Task: estimate the ML-r2SCAN result for amorphous Mg62Si38 (remark: a learned potential made the glass).
Answer: energy of formation -0.01 eV per atom

Q: What does ML-r2SCAN give for Ag5 Ca1 Nb1 O6 in P-31c?
A: The mh is 1.71 m_e.